Task: estimate the ML-r²SCAN+rVV10 result for the (101) facet of Be3TeSe2 (Cc).
Answer: surface formation energy 0.65 J m⁻²

Q: What does ML-r²SCAN+rVV10 give for (C4H6O2N2)(C4H4O4) (P-1)?
A: The estimated energy band gap is 3.40 eV.